# Machine-learning estimates for known or invented materials (not calculations)

formula & symmetry & system & theory & energy of formation [eV] \\
\hline
monoclinic Ba2TaN3 & C2/c & neutral V_Ta, Ta-rich growth conditions & ML-DFT (r2SCAN) & 7.87 \\
orthorhombic Sc3As2Se & Immm & neutral V_Se, Se-rich growth conditions & ML-DFT (r2SCAN) & 4.43 \\
hexagonal La6ZnSb2 & P-62m & neutral V_La, La-rich growth conditions & ML-DFT (r2SCAN) & 1.48 \\
triclinic Hf4Si2I9 & P-1 & neutral V_Si, Si-rich growth conditions & ML-DFT (r2SCAN) & 1.66 \\